formula	space group	method	mean electron effective mass [electron masses]
RbNaPbO3	C2/c	ML-r²SCAN	0.42
Th(C<sub>2</sub>O<sub>4</sub>)<sub>2</sub>·2H<sub>2</sub>O	C2/c	ML-r²SCAN+rVV10	7.2
PdGaF7	P-1	ML-r²SCAN+rVV10	4.6
Ga<sub>2</sub>SiN<sub>3</sub>	Cm	ML-r²SCAN	0.45
K<sub>6</sub>VH<sub>8</sub>	Fm-3m	ML-r²SCAN	0.97
Ba<sub>6</sub>Ga<sub>2</sub>Fe<sub>4</sub>O<sub>15</sub>	Cc	ML-r²SCAN+U	17.8
Sb(SH)S	P2<sub>1</sub>/m	ML-r²SCAN	0.44
Ca<sub>2</sub>NpO<sub>2</sub>(AsO<sub>4</sub>)<sub>2</sub>	C2/m	ML-r²SCAN	9.5
Rb4BiGa(IO3)10	C2	ML-r²SCAN	2.9
Zn<sub>3</sub>(AsO<sub>4</sub>)<sub>2</sub> (zinc arsenate)	C2/c	ML-r²SCAN	0.37
Ca<sub>2</sub>Hf<sub>7</sub>O<sub>16</sub>	Cmcm	ML-r²SCAN	1.85
Be<sub>2</sub>(BO<sub>3</sub>)(OH)	Pbca	ML-r²SCAN	0.57